Machine-learning estimates, not calculations

| Crystal | Symmetry | System | Method | Remark | Result |
|---|---|---|---|---|---|
| alpha-Al2O3 | R-3c | nearest-neighbour pair of the Ge-on-Al substitution and an extra F atom between lattice sites | estimated HSE06 | shallow levels aren't counted | energy of the 0/-2 transition below the conduction band bottom 2.26 eV |
| fcc Ni | - | substitutional P on the Ni sublattice diffusing with a Ni vacancy | ML-predicted r2SCAN | - | migration barrier 1.25 eV |
| rhombohedral LaAlO3 | R-3c | substitutional Se on the O site as a nearest neighbour of W substituting for La | ML-HSE06 | - | binding energy (positive if they attract) (Se_O(+4) + W_La(+3) → Se_O–W_La(+7)) -0.97 eV |
| monoclinic HfO2 | - | nearest-neighbour configuration of substitutional I on the O site and N occupying one O site | ML-estimated HSE06 | shallow levels aren't counted | transition level above valence band (+4/+2) 1.31 eV |
| bulk 2H-MoS2 | - | complex of S at a site normally held by Mo and a single S vacancy at nearest-neighbour separation | ML-HSE06 | - | binding energy associated with S_Mo(0) + v_S(0) → S_Mo–v_S(0) 0.76 eV |
| wurtzite AlN | P63mc | complex of one Sn atom in place of a host Al atom and a single Hf atom replacing Al at nearest-neighbour separation | surrogate HSE06 | shallow levels aren't counted | transition level above valence band (+2/0) 3.67 eV |
| InGaZnO4 | P2/m | substitutional Si on the Ga site directly beside the In monovacancy, an ordered alloy | surrogate HSE06 | - | fixed-charge binding energy for Si_Ga(+1) + v_In(-3) → Si_Ga–v_In(-2) 1.06 eV |
| α-quartz SiO2 | - | Nb on the Si sublattice with substitutional As on the Si site as its nearest neighbour | surrogate HSE06 | - | energy released by the reaction As_Si(+1) + Nb_Si(+1) → As_Si–Nb_Si(+2) -0.75 eV |
| monoclinic ZrO2 | P21/c | Al atom occupying a Zr site paired with B in place of one Zr atom | estimated HSE06 | - | defect-pair binding energy for Al_Zr(0) + B_Zr(0) → Al_Zr–B_Zr(0) 1.39 eV |
| HfZrO4 | Pc | complex of Sc replacing a Hf atom and an O interstitial, an ordered alloy | surrogate HSE06 | - | binding energy (attraction positive) for Sc_Hf(-1) + O_i(-2) → Sc_Hf–O_i(-3) -0.04 eV |
| germanium | - | B on Ge's site next to interstitial Ge | surrogate HSE06 | - | binding energy when E_F lies at the valence band's top 1 eV |
| bixbyite Y2O3 | - | F(i) in the +1 charge state | estimated HSE06 | - | energy barrier for diffusion (excluding formation) 2.44 eV |
| fluorite-type CoSi2 | - | substitutional C on the Co sublattice diffusing with a Co vacancy | ML-r2SCAN | - | long-range migration barrier 2.73 eV |
| beta-Ga2O3 | - | complex of a copper interstitial and interstitial nitrogen | estimated HSE06 | - | binding energy (positive if they attract) (between neutral defects) 2.35 eV |
| HfSiO4 | I41/amd | complex of an Al_Si substitution and gallium replacing a silicon atom | ML-HSE06 | shallow levels aren't counted | ε(0/-1) above the valence band maximum 0.93 eV |
| cubic diamond (C) | - | Se_C substitution next to an extra, interstitial hydrogen atom | estimated HSE06 | shallow levels aren't counted | ε(0/-1) referenced to the valence band edge 5.06 eV |
| zinc-blende GaAs | - | O on interstitial sites in charge state 0 | ML-estimated HSE06 | - | kinetic barrier to long-range diffusion 2.06 eV |
| 2H-WS2 | P63/mmc | nearest-neighbour pair of the Ti-on-W substitution and F occupying one S site | ML-estimated HSE06 | - | binding energy of the 0 complex 1.35 eV |
| wurtzite beryllium oxide | P63mc | complex formed by a vanadium interstitial defect and a La atom occupying a Be lattice site | ML-predicted DFT-HSE06 | - | complex binding energy (neutral pair from neutral constituents, positive if bound) 2.82 eV |
| 4H-SiC | - | Sn on C moving with a neighbouring V_C [0] | ML-predicted r2SCAN | - | rate-limiting migration barrier 5.7 eV |
| zircon, ZrSiO4 | - | complex of Hf replacing a Si atom and a Mn_i interstitial | ML-HSE06 | - | neutral complex dissociation energy 0.32 eV |
| Y3Al5O12 | Ia-3d | interstitial chromium diffusion, garnet, charge 0 | ML-estimated HSE06 | - | energy barrier for diffusion (excluding formation) 0.66 eV |
| YOF | R-3m | -4 state of Ca(Y) diffusing via V(Y), rhombohedral | estimated r2SCAN | - | migration enthalpy 2.87 eV |
| wurtzite GaN | - | Mn_Ga-P_N pair | surrogate HSE06 | - | binding energy (positive if they attract) (Fermi level at the conduction band's bottom) 0.12 eV |
| Si | Fd-3m | +2 state of Ti(Si) diffusing via V(Si), diamond-cubic | surrogate r2SCAN | - | kinetic barrier to long-range diffusion 1.87 eV |
| W | Im-3m | vacancy-assisted Re on W sites (with V_W), bcc | ML-predicted r2SCAN | - | diffusion barrier 2.07 eV |
| orthorhombic YF3 | - | diffusing Lu interstitials in the +3 charge state | ML-HSE06 | - | activation energy for migration 2.1 eV |
| A-type La2O3 | - | 1NN complex of As occupying one La site with Mg on the La sublattice | estimated HSE06 | shallow levels aren't counted | transition level above valence band (+3/+1) 0.69 eV |
| bixbyite In2O3 | Ia-3 | Ti on In's site next to interstitial vanadium (V, which isn't a vacancy) | ML-predicted DFT-HSE06 | - | binding energy (positive if they attract) (between neutral defects) -0.11 eV |
| cuprite Cu2O | - | 1NN complex of the Zr-on-Cu substitution with the C interstitial | surrogate HSE06 | - | binding energy of the complex formed via Zr_Cu(+1) + C_i(0) → Zr_Cu–C_i(+1) 0.8 eV |
| BN | F-43m | substitutional calcium on the boron sublattice next to oxygen substituting for nitrogen | ML-HSE06 | shallow levels aren't counted | transition level above valence band (0/-1) 5.62 eV |
| rutile SnO2 | P42/mnm | interstitial Cr directly beside the Mg_Sn substitutional defect | ML-estimated HSE06 | - | binding energy (positive if they attract) (Mg_Sn(-2) + Cr_i(+2) → Mg_Sn–Cr_i(0)) 2.79 eV |